Predictions of a model fitted to DFT for possibly hypothetical materials

Compound & Symmetry & System & Method & Result \\
\hline
GdNS & Pnma & evaluated at temperature T = 300 K & ML-r²SCAN & frequency below which phonons contribute 90% of κ$_L$ 159 cm⁻¹ \\
orthorhombic AuSn$_4$(010)/tetragonal CoPt(001) junction & - & - & ML-r2SCAN+rVV10 & shortest film–substrate distance 2.63 angstrom \\
B$_2$ZrRu$_3$ & P$\bar{3}$m1 & - & ML-r²SCAN & lowest principal unscreened plasma frequency 3.54 eV \\
KYGeSe3 & P21/m & - & ML-r2SCAN+SOC & α (VB spin splitting) 0.0000 eV Å \\